Values estimated by a neural network for real and hypothetical materials:

cesium nickel selenide Cs2Ni3Se4 in Pbam, no. 55, selenium vacancy (V_Se)
functional: ML-DD-RSH-CAM
remark: further charges may be stable
transition level above valence band (0/-1): 1.8 eV

Cs7AlAs8Pb7O32 in P-1, no. 2
functional: ML-r²SCAN
electron effective mass: 1.2 m_e

lead lanthanum oxide Pb4La2O7 in P-1, no. 2, (001) surface
functional: ML-r²SCAN
ionization potential: 4.8 eV

C3N4 in Fd-3m, no. 227, carbon on the nitrogen site (C_N)
functional: ML-DD-RSH-CAM
remark: further charges may be stable
transition level above valence band (0/-1): 3.4 eV